Estimated by a model fitted to DFT

wurtzite AlN, 1NN complex of a single Na interstitial with the Se_N substitutional defect
functional: ML-HSE06
pair binding energy for a Fermi level at mid-gap: -0.42 eV

HfSiO4 [I41/amd], complex of selenium replacing an oxygen atom and titanium at a hafnium site
functional: surrogate HSE06
remark: shallow levels aren't counted
energy of the +4/+2 transition above the valence band top: 0.59 eV

orthorhombic HfO2 [Pca21], pair made of a Na-on-Hf substitution and interstitial vanadium
functional: estimated HSE
pairing energy (Na_Hf[3-] + vanadium_i[1+] ⇌ (Na_Hf-vanadium_i)[2-], positive = bound): 1.29 eV

silicon, S on Si's site next to interstitial Na
functional: surrogate HSE06
remark: shallow levels aren't counted
position of the +1/0 level above the VBM: 1.04 eV

zinc-blende BN, nearest-neighbor pair of a Ta_B substitution and a Sb atom occupying a B site
functional: surrogate HSE06
remark: shallow levels aren't counted
location of ε(-1/-2) above the valence band edge: 5.56 eV

rhombohedral perovskite LaAlO3, Br on O's site next to interstitial C
functional: ML-estimated HSE06
binding energy (positive if they attract) (Br_O(+1) + C_i(+1) → Br_O–C_i(+2)): 0.03 eV

ZrO2, diffusing Ni interstitials [+2], tetragonal
functional: ML-r2SCAN
diffusion barrier: 2.27 eV

bixbyite Y2O3, nearest-neighbor pair of an extra, interstitial Co atom and Hf substituting for Y
functional: ML-estimated HSE06
remark: shallow levels aren't counted
(+2/+1) level measured from the valence band maximum: 3.96 eV

α-Al2O3, Te in place of one O atom beside a Hf atom occupying an Al site
functional: estimated HSE06
reaction energy gain for Hf_Al(+1) + Te_O(0) → Hf_Al–Te_O(+1): 0.41 eV

zircon-type ZrSiO4, single Li atom replacing Zr and one Be atom in place of a host Si atom side by side
functional: ML-predicted HSE06
energy released by the reaction Be_Si(-1) + Li_Zr(-1) → Be_Si–Li_Zr(-2): 0.71 eV

3C-SiC [F-43m], nearest-neighbour pair of a single Al atom replacing C and Te substituting for Si
functional: estimated HSE06
defect-pair binding energy for Al_C(-1) + Te_Si(+2) → Al_C–Te_Si(+1): 1.62 eV

antiferrodistortive SrTiO3, As_O substitution next to a Li_i interstitial
functional: surrogate HSE06
pair binding energy at total charge +2: 0.11 eV

ZnTe, Mn_i with charge +3, zinc-blende
functional: surrogate HSE06
migration barrier: 0.9 eV

TaC [Fm-3m], Li_Ta–V_Ta complex, rock-salt
functional: estimated r2SCAN
activation energy for migration: 4.28 eV

anatase (TiO2), Al on Ti's site next to Ge on Ti's site
functional: ML-HSE06
fixed-charge binding energy (q = +1): 0.24 eV

zinc blende Si₀.₅Ge₀.₅, silicon-site silver paired with interstitial vanadium, an ordered alloy
functional: surrogate HSE06 hybrid DFT
binding energy (positive if they attract) (between neutral defects): 1.8 eV

diamond, complex of an extra, interstitial N atom and a Na_i interstitial
functional: ML-HSE06
fixed-charge binding energy (q = 0): 2.66 eV

germania [P3₁21], interstitial vanadium diffusion, α-quartz, q=+5
functional: ML-predicted r²SCAN
migration barrier: 1.24 eV

hexagonal GaN, extra, interstitial H atom paired with a Li interstitial
functional: ML-HSE06
binding energy (positive if they attract) (Fermi level at mid-gap): -0.23 eV

β-Si3N4, complex of substitutional gallium on the nitrogen sublattice and oxygen replacing a nitrogen atom
functional: ML-HSE06
remark: shallow levels aren't counted
+3/+2 level below the conduction band minimum: 5.42 eV

zinc-blende BAs, F at an As site paired with the As vacancy
functional: ML-estimated HSE06
binding energy associated with F_As(0) + v_As(0) → F_As–v_As(0): 1.33 eV

β-Ga2O3, extra Cl atom between lattice sites as a nearest neighbour of a single Lu atom replacing Ga
functional: ML-predicted HSE06
remark: shallow levels aren't counted
transition level above valence band (0/-1): 3.45 eV

cuprite (Cu2O), N-on-O substitution directly beside the Cl_O substitutional defect
functional: estimated HSE06
remark: shallow levels aren't counted
ε(+1/0) − E_V: 0.26 eV

tungstenite (WS2) [P63/mmc], K on W's site next to La on W's site
functional: surrogate HSE06
remark: shallow levels aren't counted
0/-2 thermodynamic level (from VBM): 0.69 eV